Q: What does ML-HSE06+SOC give for the interface of ZnSe with Sn0.09375Ge0.90625, coherently strained to (001)-oriented GaAs (remark: this method failed a lab check)?
A: The hole barrier from the first layer into the second is -1.7 eV.

Task: estimate the ML-HSE06+SOC result for the interface of In0.5625Ga0.4375As0.875P0.125 with Ga0.25Al0.75Sb, coherently strained to (001)-oriented In0.49Ga0.51As (remark: this method failed a lab check).
Answer: hole barrier from the first layer into the second -0.6 eV

Q: What does ML-HSE06+SOC give for the interface of Cd0.8125Mg0.1875S0.125Te0.875 with MgTe, coherently strained to (001)-oriented MgTe (remark: this method failed a lab check)?
A: The hole barrier from the first layer into the second is 0.5 eV.

Q: What does ML-HSE06+SOC give for the interface of AlSb0.25As0.75 with In0.125Al0.0625Ga0.8125As0.5Sb0.5, coherently strained to (001)-oriented InP (remark: this method failed a lab check)?
A: The hole barrier from the first layer into the second is -0.6 eV.

Q: What does ML-HSE06+SOC give for the interface of GaSb with In0.125Al0.125Ga0.75As0.5Sb0.5, coherently strained to (001)-oriented GaSb (remark: this method failed a lab check)?
A: The hole barrier from the first layer into the second is 0.2 eV.

Q: What does ML-HSE06+SOC give for the interface of AlSb0.375As0.625 with Hg0.375Zn0.625S0.625Se0.375, coherently strained to (001)-oriented Zn0.5Cd0.5Se (remark: this method failed a lab check)?
A: The hole barrier from the first layer into the second is 0.8 eV.

Task: estimate the ML-HSE06+SOC result for the interface of Ge0.0625Si0.9375 with Sn0.125Ge0.875, coherently strained to (110)-oriented Si0.75Ge0.25 (remark: this method failed a lab check).
Answer: hole barrier from the first layer into the second -1.2 eV

Task: estimate the ML-HSE06+SOC result for the interface of Si0.46875Ge0.4375Sn0.09375 with Sn0.09375Ge0.90625, coherently strained to (001)-oriented Si0.71875Ge0.1875Sn0.09375 (remark: this method failed a lab check).
Answer: hole barrier from the first layer into the second -0.5 eV